Approximate values from a learned model for real and hypothetical materials (not first-principles results):

ML-HSE06 hybrid DFT predicts that interstitial Zn in Zn3MgSe4 (I-42m) (remark: further charges may be stable) has an ε(+1/0) − Ev of 2.3 eV. ML-r2SCAN meta-GGA predicts that Ti3WN6 (10-13) (P63/mcm, #193) has a specific surface energy of 1.1 J m-2. ML-r2SCAN+rVV10 gives AgMg(110) on top of Mo5Si3(101) (W5Si3 structure) (remark: this method failed a lab check) a reversible work per unit area to separate the interface into two free surfaces of 2.5 J m-2. ML-r2SCAN+rVV10 with HSE06 band edges predicts that the NiSi2(110)–1L MoSe2 interface (remark: this method failed a lab check) has an n-type SBH of 1.0 eV.